* Mg2CdCo3Si12Te2 [Immm]: ML-DFT (r2SCAN) shear modulus 43.4 GPa
* CrZr7O16 [P1], Zr_Cr center: ML-hybrid DFT (HSE06) (remark: further charges may be stable) ε(0/−) − Ev 2.87 eV
* SrLaAlV2PtO10(100) surface [I-4], from the bulk band edges: ML-hybrid DFT (HSE06) VBM depth below vacuum 6.78 eV
* Mo (110)/ZrS2 monolayer junction: ML-r2SCAN+rVV10 with HSE06 band edges (remark: this method failed a lab check) n-type Schottky barrier height 0.55 eV